Surrogate-model predictions

Pm-3m Ca₃SnO(110)/Pm-3m ScF₃(110) by ML-estimated r2SCAN+rVV10 → work of separation (WoS) 0.83 J m⁻²
P-62m TaN(10-11)/P4/nmm WO₃(001) by ML-estimated r2SCAN+rVV10 (remark: this method failed a lab check: work of separation) → work of separation (WoS) 1.72 J m⁻²
Ta(110) on NbSi2(0001) (C40 structure) by ML-estimated r2SCAN+rVV10 (remark: this method has passed no lab check, and failed one on pairs that react) → interfacial cleavage energy 4.97 J m⁻²
I4/mcm Zr₂Si(211)/R-3m PdCoO₂(01-12) by ML-estimated r2SCAN+rVV10 → work of separation (WoS) 3.64 J m⁻²
I4/mmm MoSi₂(001)/Fm-3m LaMg₃(111) by ML-estimated r2SCAN+rVV10 → work of separation (WoS) 2.91 J m⁻²
Fm-3m Li₂S(111)/I4₁/amd YVO₄(100) by ML-estimated r2SCAN+rVV10 → work of separation (WoS) 0.51 J m⁻²
P4/mmm FePd(101)/Pm-3n W(111) by ML-estimated r2SCAN+rVV10 → work of separation (WoS) 4.49 J m⁻²
P6/mmm ZrB₂(10-11)/I4₁md TaP(001) by ML-estimated r2SCAN+rVV10 → work of separation (WoS) 4.4 J m⁻²